NbPd7Se36Ti14 [Pmma, no. 51] was studied in ML-r²SCAN+rVV10, where its volume equals 21.3 Å^3/atom.

Within ML-r²SCAN+rVV10, Al9AsBi2S18 [R3, no. 146] is found to have a magnetic moment of 0.000 μ_B/atom.

La3Sc2Se6 [R-3m, no. 166] was studied in ML-r²SCAN+rVV10, where its reflectivity at the bottom of the spectral dip equals 14.0 %.

Within ML-DFT-HSE06, Ge2O4Sn [P42/mbc, no. 135] is found to have an electronic contribution to the polarizability of 13.0 Å³ per formula unit.

Within ML-DFT-r2SCAN, yttrium pentaphosphide (YP5) [P21/m, no. 11] is found to have a vibrational free energy F_vib at T = 600 K of -84 meV per atom.

La2O4Sr [Pnma, no. 62] was studied in ML-DFT-r2SCAN, where its binding energy of the electron polaron equals 205 meV.

Li2GeSi [Amm2] was studied in ML-DFT-r2SCAN, where its rms Fermi velocity ⟨v_F²⟩^(1/2) equals 8.9 ×10⁵ m/s.

Within ML-DFT-r2SCAN, C3Hf2Ti2 [C2/m, no. 12] is found to have a reflection dip wavelength λ_dip of 504 nm.

Ba4P6N12S [I4/mmm] was studied in ML-DFT-r2SCAN, where its energy separation between the two lowest conduction bands equals 0.07 eV.

scandium sulphate (Sc2(SO4)3) [P21/c, no. 14] was studied in ML-r²SCAN shifted to the HSE06 gap, where its long-wavelength refractive index equals 1.62.

S2TeTl2 [I41md, no. 109] was studied in ML-r²SCAN+rVV10, where its c-axis hole effective mass equals 1.66 m0.

Within ML-DFT-r2SCAN, Al4Fe2PdTi2 [C2/m, no. 12] is found to have a longitudinal wave velocity of 6.39 km s⁻¹.